ML-r2SCAN predicts that Sr<sub>5</sub>Ga<sub>6</sub>O<sub>14</sub> (space group Cmc2<sub>1</sub>, #36) has an ε<sub>s</sub> of 10.3.
ML-r²SCAN0 predicts that V<sub>2</sub>Mo<sub>2</sub>O<sub>11</sub> (space group Pmmn, #59) has an ε<sub>s</sub> of 27.9.
ML-r2SCAN gives MgSbF<sub>6</sub> (space group R-3, #148) an ε<sub>s</sub> of 6.38.
ML-r2SCAN gives Bi<sub>24</sub>Sb<sub>2</sub>O<sub>41</sub> (space group P222, #16) an ε<sub>s</sub> of 53.7.
ML-r2SCAN gives BaAu<sub>2</sub>(SO<sub>4</sub>)<sub>4</sub> (space group C2/m, #12) an ε<sub>s</sub> of 5.88.
ML-r²SCAN and r²SCAN+rVV10 gives AlPSe<sub>2</sub>S<sub>2</sub> (space group P222, #16) an ε<sub>s</sub> of 5.26.
ML-PBEsol+U gives MnZnInCo<sub>2</sub>TeO<sub>12</sub> (space group C2/c, #15) an ε<sub>s</sub> of 16.4.
ML-r2SCAN gives Na<sub>2</sub>NH (space group R-3m, #166) an ε<sub>s</sub> of 10.4.